Estimates for ideal, clean interfaces

With ML-r²SCAN+rVV10, we obtain for a CrB-type NiB (110)/tetragonal Zr₉S₂ (101) junction a work of interfacial separation of 4.55 J/m2. Calculations on PtCoO₂ (011̄2) with a K (110) overlayer with ML-r²SCAN+rVV10 (remark: this method has passed no lab check, and failed one on pairs that react) yield a work of separation (WoS) of 1.22 J/m2. With ML-r²SCAN+rVV10, we obtain for SnO2-terminated BaSnO₃ (001) with an Ag (001) overlayer (remark: this method failed a lab check: a work of adhesion's change between two substrates) a work of separation (WoS) of 1.28 J/m2. Calculations on a hexagonal ScB₂ (0001)/cubic MgPd (100) junction with ML-r²SCAN+rVV10 yield a work of interfacial separation of 3.86 J/m2. Calculations on a CsCl-type ThTe (100)/emplectite BiCuS₂ (001) junction with ML-r²SCAN+rVV10 (remark: this method failed a lab check: work of separation) yield a work of interfacial separation of 3.41 J/m2. Calculations on I-42d CuGaSe2(101) on P-3m1 SnSe2(0001) with ML-r²SCAN+rVV10 yield a work of interfacial separation of 0.27 J/m2. Calculations on a monoclinic SrBi₂O₄ (100)/chalcopyrite CuAlTe₂ (110) junction with ML-r²SCAN+rVV10 yield a work of interfacial separation of 0.88 J/m2. Calculations on Pm-3n V3Ge(100) on Fm-3m SrS(100) with ML-r²SCAN+rVV10 (remark: this method failed a lab check: work of separation) yield a work of interfacial separation of 1.01 J/m2. Calculations on Fm-3m Rh2P(111) on Pnma NiGe(011) with ML-r²SCAN+rVV10 yield a work of interfacial separation of 2.43 J/m2. Calculations on a cubic Sr₃SnO (100)/fcc Au (111) junction with ML-r²SCAN+rVV10 yield a work of interfacial separation of 2.06 J/m2. Calculations on a CsCl-type SmRh (110)/cubic Si (111) junction with ML-r²SCAN+rVV10 (remark: this method failed a lab check: work of separation) yield a work of interfacial separation of 2.89 J/m2. Calculations on a cubic ZrRh₃ (100)/hexagonal ZrB₂ (112̄0) junction with ML-r²SCAN+rVV10 yield a work of interfacial separation of 4.9 J/m2.